Learned estimates of DFT results for materials that may not exist:

| Compound | Symmetry | Theory | max. atomic-sphere spin moment m_s [μ_B] |
|---|---|---|---|
| (IO2)RuF6 | P2/c | ML-r2SCAN+rVV10 | 1.41 |
| La2MnGa3 | Pnna | ML-r²SCAN | 3.92 |